Predictions of a model fitted to DFT for real and hypothetical materials (not simulated directly):

At the ML-r2SCAN with HSE06's shift level, amorphous Nb64Ta25Ge11 oxide (remark: a learned potential made the glass; this method failed a lab check) shows a predicted optical band gap Eg from the Tauc plot of 4.3 eV. According to ML-r2SCAN, the amorphous SiO2/HfO2 interface modified by an oxide layer of 75 at.% Be and 25 at.% Ge on a cation basis (remark: a learned potential made the glass; this method failed a lab check; the HfO2 is largely crystalline) has a threshold-voltage change (ΔVTH) of 0.13 V. According to ML-r2SCAN, LaY2Ga18 (space group No. 63) has a heat of formation of -0.3 eV atom⁻¹. At the ML-r2SCAN level, amorphous La2O3–SiO2–Y2O3 (30.8 mol% La2O3, 49.6 mol% SiO2, 19.5 mol% Y2O3) (remark: a learned potential made the glass) shows a formation energy per atom of -3.5 eV atom⁻¹. At the ML-r2SCAN+rVV10 with HSE06 band edges level, As on Sb's site in BiCu2SbS4 (space group Pmn21) (remark: further charges may be stable) shows an E(+/0) - E_VBM of 0.1 eV. At the ML-r2SCAN level, Sr3CdPdO6 (space group P-1) shows a me* of 5 m_0. At the ML-r2SCAN level, Pd2RuTe2 (space group No. 72) shows a predicted bandgap of 0.0 eV. According to ML-HSE06 on a learned potential's paths, Si vacancy diffusion in silicon (space group No. 166) (path: the easiest) has an E_mig of 0.3 eV. At the ML-HSE06 level, Sc2Pd2Ge (space group No. 43) shows a predicted bandgap of 0.0 eV. According to ML-r2SCAN+rVV10, Fm-3m Ar(100) on F-43m GaN(110) (remark: this method failed a lab check) has a work per unit area to separate the interface into two free surfaces of 0.2 J/m^2. According to an ML model of the study of a defect (r2SCAN+rVV10, against HSE06's band edges), the Cl_i defect in germanium phosphide (space group No. 12) (remark: further charges may be stable) has an energy of formation of the defect with the Fermi energy at the gap centre, in the growth limit that favours it of 2.4 eV. At the ML-HSE06 + spin-orbit coupling level, the Ge0.59375Si0.40625/Si interface on a (110) GaAs substrate (remark: this method failed a lab check) shows a conduction band offset of Si with respect to Si0.40625Ge0.59375 of -0.4 eV.